Estimates for ideal, clean interfaces

[ML-r2SCAN+rVV10] P4mm BaTiO3(110) on P-4m2 Si3Ge(110) [diamond structure (100)]: ideal work of separation = 1.47 J/m²
[ML-r2SCAN+rVV10] film of orthorhombic PtGe(001) on CsCl-type HoHg(100): ideal work of separation = 3.42 J/m²
[ML-r2SCAN+rVV10] film of fcc Th(111) on rhombohedral Pt3Te4(0001): ideal work of separation = 1.88 J/m²
[ML-r2SCAN+rVV10] Pm-3m ZrRh3(110) on I-42d CaGeN2(001) (remark: this method failed a lab check: work of separation): ideal work of separation = 2.97 J/m²
[ML-r2SCAN+rVV10] film of fcc Au(111) on rock-salt InTe(100): ideal work of separation = 1.18 J/m²
[ML-r2SCAN+rVV10] film of orthorhombic AgCu2PS4(110) on orthorhombic SrCO3(001): ideal work of separation = 0.43 J/m²
[ML-r2SCAN+rVV10] film of monoclinic MoO2(010) on hexagonal Na3P(0001) (remark: this method failed a lab check: work of separation): ideal work of separation = 0.91 J/m²
[ML-r2SCAN+rVV10] TiN(001)/HfGeO4(112) (scheelite structure) interface (remark: this method failed a lab check: a work of adhesion's change between two substrates): ideal work of separation = 2.3 J/m²
[ML-r2SCAN+rVV10] film of MAX-phase Zr2InN(10-10) on monoclinic HfSe3(001) (remark: this method failed a lab check: work of separation): ideal work of separation = 1.45 J/m²
[ML-r2SCAN+rVV10] film of tetragonal V3B2(100) on orthorhombic VB(010): ideal work of separation = 6.79 J/m²
[ML-r2SCAN+rVV10] film of monoclinic NbSe3(10-1) on cubic PdCu3(110): ideal work of separation = 1.28 J/m²
[ML-r2SCAN+rVV10] film of orthorhombic PtSi(101) on orthorhombic CaZrO3(100) (remark: this method failed a lab check: work of separation): ideal work of separation = 1.37 J/m²